Estimates for ideal, clean interfaces

We ran ML-r2SCAN+rVV10 on a film of CsAgO(101) on ScAlN2(100) [wurtzite (11-20)] and found that its work of separation (WoS) is 1.16 J m⁻². When a film of BiOBr(001) on WO3(001) is calculated with ML-r2SCAN+rVV10, the work of separation (WoS) is 0.24 J m⁻². When a film of VH2(110) on Ag(100) is calculated with ML-r2SCAN+rVV10, the work of separation (WoS) is 1.93 J m⁻². When P3221 SiO2(10-11) on R-3m NaYS2(10-11) is calculated with ML-r2SCAN+rVV10, the work of separation (WoS) is 1.31 J m⁻². When Im-3m K(110) on I-42d CdSnAs2(110) is calculated with ML-r2SCAN+rVV10 (remark: this method failed a lab check: work of separation), the work of separation (WoS) is 1.17 J m⁻². When a film of ScB2(0001) on MoO3(100) is calculated with ML-r2SCAN+rVV10 (remark: this method failed a lab check: work of separation), the work of separation (WoS) is 5.11 J m⁻². We ran ML-r2SCAN+rVV10 on a film of CoGa3(001) on Ni(100) and found that its work of separation (WoS) is 3.79 J m⁻². We ran ML-r2SCAN+rVV10 on a film of MgV2O6(001) on Ca2Ge(001) and found that its work of separation (WoS) is 1.61 J m⁻². When a film of TaIr3(100) on Ca2GeO4(010) is calculated with ML-r2SCAN+rVV10 (remark: this method failed a lab check: work of separation), the work of separation (WoS) is 1.55 J m⁻². We ran ML-r2SCAN+rVV10 on a film of CuAu(001) on AlF3(11-20) (remark: this method failed a lab check: work of separation) and found that its work of separation (WoS) is 0.5 J m⁻². When a film of Ir(111) on HgCdO2(11-1) is calculated with ML-r2SCAN+rVV10 (remark: this method failed a lab check: work of separation), the work of separation (WoS) is 1.64 J m⁻². We ran ML-r2SCAN+rVV10 on P-31c Ti3O(0001) on Fm-3m ScS(100) and found that its work of separation (WoS) is 2.35 J m⁻².